Surrogate-model predictions for real and hypothetical materials (not simulated directly)

With ML-r2SCAN+rVV10, we obtain for the Co(0001)/ML PdS2 contact an unrelaxed interfacial cleavage energy of 2.22 J/m^2.